Estimates, from a fitted model

# ML-estimated linear coefficient of thermal expansion [10⁻⁶/K]; ML-estimated formation enthalpy [eV per atom]; ML-estimated thermal conductivity [W/(m K)]
Ce0.8Mo0.2 | 9.9 -0.02 5.3
Ti2ZnC | 9.2 -0.62 25.7
LaAsSe2O8 | 13.0 -1.81 1.76
ordered Al0.5Ga0.5 | 20.3 -0.04 95
Sr2Mo2O7 | 11.1 -2.62 8.2
CsGdO2 | 14.3 -2.91 2.18
SiB | 5.5 -0.07 37.0
ZrB0.048C0.912 [Fm-3m] | 7.0 -1.05 29.3